Machine-learning estimates, not calculations

Substitutional selenium on the oxygen site complexed with substitutional scandium on the cerium site in ceria (CeO₂) was studied in ML-predicted HSE06, where its binding energy for neutral pair from neutral constituents (energy released on pairing) equals 1.35 eV.
Within ML-HSE06, interstitial vanadium complexed with substitutional fluorine on the silicon site in 4H-silicon carbide is found to have a binding energy for F_Si′ + vanadiumᵢ× -> (F_Si-vanadiumᵢ)′ (energy released on pairing) of 3.98 eV.
Substitutional tellurium on the oxygen site complexed with substitutional carbon on the oxygen site in cubic yttrium oxide was studied in surrogate HSE06, where its binding energy for C_O• + Te_O× -> (C_O-Te_O)• (energy released on pairing) equals 1.77 eV.
Se on O's site next to Sn on In's site in InGaZnO4 (P2/m) (an ordered alloy) was studied in estimated HSE06, where its binding energy for neutral pair from neutral constituents (energy released on pairing) equals -0.1 eV.
Within estimated HSE06, an oxygen interstitial complexed with oxygen on the hafnium site in HfO₂ (hafnium oxide) (Pca2₁, no. 29) is found to have a binding energy for O_Hf× + Oᵢ′′ -> (O_Hf-Oᵢ)′′ (energy released on pairing) of 1.83 eV.
Substitutional strontium on the silicon site complexed with substitutional beryllium on the silicon site in quartz (silica) (P3₂21, no. 154) was studied in estimated HSE06, where its binding energy for Be_Si× + Sr_Si× -> (Be_Si-Sr_Si)× (energy released on pairing) equals 3.61 eV.
Within surrogate HSE06, interstitial sodium complexed with substitutional magnesium on the zinc site in B4 zinc oxide is found to have a binding energy for Mg_Zn× + Naᵢ• -> (Mg_Zn-Naᵢ)• (energy released on pairing) of 0 eV.
Within estimated HSE06, substitutional boron on the gallium site complexed with substitutional aluminum on the gallium site in zinc-blende gallium arsenide (F4̄3m, no. 216) is found to have a binding energy for neutral pair from neutral constituents (energy released on pairing) of -0.02 eV.
Within surrogate HSE06, interstitial chromium complexed with substitutional antimony in diamond cubic silicon (Fd3̄m, no. 227) is found to have a binding energy for Sb_Si• + Crᵢ× -> (Sb_Si-Crᵢ)• (energy released on pairing) of 0.08 eV.
Within ML-HSE06, substitutional scandium on the beryllium site complexed with substitutional magnesium on the beryllium site in wurtzite beryllium oxide (P6₃mc, no. 186) is found to have a binding energy for Mg_Be× + Sc_Be′ -> (Mg_Be-Sc_Be)′ (energy released on pairing) of 0.79 eV.
Substitutional strontium on the silicon site complexed with substitutional arsenic on the silicon site in β-silicon nitride was studied in estimated HSE06, where its binding energy for As_Si• + Sr_Si′ -> (As_Si-Sr_Si)× (energy released on pairing) equals 1.11 eV.
Hf on Al's site next to Re on Al's site in alpha-Al2O3 (R-3c) was studied in estimated HSE06, where its binding energy for neutral pair from neutral constituents (energy released on pairing) equals 1.74 eV.
Within ML-estimated HSE06, interstitial sodium complexed with substitutional lithium on the germanium site in rutile germanium dioxide (P4₂/mnm, no. 136) is found to have a binding energy for Li_Ge× + Naᵢ• -> (Li_Ge-Naᵢ)• (energy released on pairing) of 0.8 eV.
Substitutional carbon on the phosphorus site complexed with substitutional beryllium on the indium site in zinc-blende indium phosphide (F4̄3m, no. 216) was studied in estimated HSE06, where its binding energy for neutral pair from neutral constituents (energy released on pairing) equals -0.19 eV.
Within ML-estimated HSE06, substitutional gallium on the silicon site complexed with substitutional iron on the silicon site in hafnon (hafnium silicate) is found to have a binding energy for Fe_Si′′ + Ga_Si′ -> (Fe_Si-Ga_Si)′′′ (energy released on pairing) of -0.67 eV.
Within ML-estimated HSE06, substitutional nickel on the scandium site complexed with substitutional copper on the scandium site in bixbyite scandium oxide is found to have a binding energy for neutral pair from neutral constituents (energy released on pairing) of 0.79 eV.
Within surrogate HSE06, Sr on W's site next to a vacancy of S in 2H-WS2 (P63/mmc) is found to have a binding energy for Sr_W′′ + Va_S× -> (Sr_W-Va_S)′′ (energy released on pairing) of 0.73 eV.
Within surrogate HSE06, substitutional tungsten on the hafnium site complexed with substitutional beryllium on the hafnium site in ordered Hf₀.₅Zr₀.₅O₂ (Pc, no. 7) (an ordered alloy) is found to have a binding energy for n-type limit, EF = Ec (energy released on pairing) of -0.75 eV.
Within surrogate HSE06, interstitial nitrogen complexed with substitutional oxygen in cubic diamond (carbon) is found to have a binding energy for p-type limit, EF = Ev (energy released on pairing) of 2.47 eV.
Substitutional zirconium on the tin site complexed with substitutional copper on the tin site in rutile tin dioxide was studied in ML-HSE06, where its binding energy for p-type limit, EF = Ev (energy released on pairing) equals 0.34 eV.
Within surrogate HSE06, a vacant oxygen site complexed with substitutional zinc on the silicon site in Si₂N₂O (disilicon dinitride oxide) (Cmc2₁, no. 36) is found to have a binding energy for n-type limit, EF = Ec (energy released on pairing) of -0.17 eV.
Interstitial nitrogen complexed with substitutional titanium on the gallium site in β-gallium oxide was studied in surrogate HSE06, where its binding energy for Ti_Ga• + Nᵢ× -> (Ti_Ga-Nᵢ)• (energy released on pairing) equals 0.18 eV.
Within surrogate HSE06, interstitial potassium complexed with substitutional magnesium on the gallium site in cubic gallium phosphide is found to have a binding energy for neutral pair from neutral constituents (energy released on pairing) of 2.76 eV.
Li on Ga's site next to interstitial Na in wurtzite GaN (P63mc) was studied in surrogate HSE06, where its binding energy for neutral pair from neutral constituents (energy released on pairing) equals 3.73 eV.
Substitutional tellurium on the oxygen site complexed with substitutional beryllium on the indium site in bixbyite indium oxide (Ia3̄, no. 206) was studied in ML-HSE06, where its binding energy for Be_In′ + Te_O•• -> (Be_In-Te_O)• (energy released on pairing) equals 2.5 eV.
Interstitial copper complexed with substitutional silicon on the boron site in c-boron nitride was studied in surrogate HSE06, where its binding energy for EF = Ev + Eg/2 (energy released on pairing) equals -0.55 eV.
Substitutional sulfur on the nitrogen site complexed with substitutional niobium on the aluminum site in wurtzite aluminum nitride (P6₃mc, no. 186) was studied in ML-estimated HSE06, where its binding energy for neutral pair from neutral constituents (energy released on pairing) equals 1.24 eV.
Within surrogate HSE06, substitutional tellurium complexed with substitutional arsenic in diamond-cubic germanium is found to have a binding energy for As_Ge• + Te_Ge•• + 2 e⁻ -> (As_Ge-Te_Ge)• (energy released on pairing) of 0.29 eV.
Substitutional oxygen on the silicon site complexed with substitutional carbon on the silicon site in zinc-blende Si₀.₅Ge₀.₅ (an ordered alloy) was studied in ML-predicted HSE06, where its binding energy for C_Si× + O_Si•• -> (C_Si-O_Si)•• (energy released on pairing) equals 0.26 eV.
Within estimated HSE06, interstitial sodium complexed with substitutional aluminum on the zinc site in sphalerite zinc selenide is found to have a binding energy for EF = Ev + Eg/2 (energy released on pairing) of -0.39 eV.
Re on Zr's site next to Ti on Zr's site in monoclinic ZrO2 (P21/c) was studied in surrogate HSE06, where its binding energy for Re_Zr′′ + Ti_Zr′ -> (Re_Zr-Ti_Zr)′′′ (energy released on pairing) equals -0.17 eV.
Substitutional yttrium on the molybdenum site complexed with substitutional iron on the molybdenum site in 2H-molybdenum disulfide was studied in estimated HSE06, where its binding energy for Fe_Mo× + Y_Mo′ -> (Fe_Mo-Y_Mo)′ (energy released on pairing) equals 0.04 eV.